Predictions of a model fitted to DFT for possibly hypothetical materials.

Formula; Space group; Theory; Vd
SrZnV2O7; P2_1/c, No. 14; ML-r²SCAN shifted to the HSE06 gap; 25.1
MgFe3Cr8O16; P-4m2, No. 115; ML-r²SCAN shifted to the HSE06 gap + spin-orbit coupling; 16.3
ZnAl2Se2S2; C2, No. 5; ML-r²SCAN shifted to the HSE06 gap; 19.5
CsKHgO2; I4mm; ML-r²SCAN shifted to the HSE06 gap; 21.8
BaAcAl3O7; Cmm2; ML-r²SCAN shifted to the HSE06 gap; 55.1
Tl2PaF7; C2/c, No. 15; ML-r²SCAN shifted to the HSE06 gap; 30.7
N22H14; P2_1, No. 4; ML-r²SCAN+rVV10 shifted to the HSE06 gap; 43.6
LuCu2VO6; P-1, No. 2; ML-r²SCAN shifted to the HSE06 gap; 16.4
CsNaZrBr6; P-31c; ML-r²SCAN+rVV10 shifted to the HSE06 gap; 17.8
Sr3BiAlO6; P21/c; ML-r²SCAN shifted to the HSE06 gap; 20.5
K6(SO5)(SO4); P41212; ML-r²SCAN shifted to the HSE06 gap; 71
C14H12MnN2O4S; P-1, No. 2; ML-r²SCAN+rVV10 shifted to the HSE06 gap; 17.7